# Properties predicted by machine learning for known or invented materials

[ML-r²SCAN] Si0.44Ta0.36P0.2Ox glass (remark: a learned potential made the glass): static dielectric constant = 8
[ML-r²SCAN] HgSeS3 in P31: bulk modulus = 15 GPa
[ML-r²SCAN] ZrNi(31-2) slab in C2/m: work function = 3.9 eV
[ML-r²SCAN] Sc5V6Ni in Immm: plasma frequency = 1.8 eV
[ML-r2SCAN+U] Ba2CoWO6 in P21/c, (001) surface, from the bulk band edges: ionization potential = 3.5 eV
[ML-r2SCAN+rVV10] NaBr(110)/La2Hf2O7(110) junction (remark: this method failed a lab check): work of separation = 0.5 J/m²
[ML-r²SCAN] Y2InO4F in Cmcm: hole mass = 2.4 m_e
[ML-r2SCAN+rVV10] S0.48Sb0.29Se0.12In0.11 glass (remark: a learned potential made the glass): density = 4.5 g/cm³